# Learned estimates of DFT results for materials that may not exist (not simulated directly)

Q: What does ML-HSE06 give for Mg4MnO5 in I4/m?
A: The predicted bandgap is 4.12 eV.

Task: estimate the ML-HSE06 result for tetragonal La4SiTe3 in I4/mmm.
Answer: predicted bandgap 0.00 eV

Q: What does ML-HSE06 give for Cs2CuNb2O7 in I4/mmm?
A: The predicted bandgap is 2.62 eV.

Task: estimate the ML-HSE06+D3 result for (MoO2)8Ag(NbBr6)7Br6 in Cmmm.
Answer: predicted bandgap 1.59 eV

Q: What does ML-HSE06 give for triclinic (NO2)Zr6(MoO4)5F15 in P1?
A: The predicted bandgap is 4.24 eV.

Q: What does ML-HSE06 give for triclinic AgH2V3O9 in P-1?
A: The predicted bandgap is 2.62 eV.

Task: estimate the ML-HSE06 result for Ba2Te3 in P-1.
Answer: predicted bandgap 1.42 eV

Task: estimate the ML-HSE06 result for Si17Ge51Te8 in Pm-3m.
Answer: predicted bandgap 0.83 eV

Task: estimate the ML-HSE06 result for monoclinic K10Sr2Tl6I19Cl in C2/c.
Answer: predicted bandgap 3.99 eV

Q: What does ML-HSE06 give for monoclinic Y6N2TeS3 in C2/m?
A: The predicted bandgap is 0.00 eV.

Task: estimate the ML-HSE06 result for rhombohedral LaInTe3 in R3m.
Answer: predicted bandgap 0.85 eV

Q: What does ML-HSE06 give for monoclinic K2PdAs2Se5 in C2/c?
A: The predicted bandgap is 1.76 eV.

Task: estimate the ML-HSE06 result for rhombohedral Ca3BiRu4O14 in R-3m.
Answer: predicted bandgap 0.64 eV

Task: estimate the ML-evGW0 result for monoclinic Y3Sn2TmTe8 in C2/m (remark: 4f levels left out).
Answer: predicted bandgap 1.57 eV

Task: estimate the ML-HSE06 result for tetragonal Hg4W3O10 in I4/mmm.
Answer: predicted bandgap 0.00 eV

Task: estimate the ML-HSE06 result for orthorhombic ZrTi7Cr4O24 in Pccn.
Answer: predicted bandgap 1.80 eV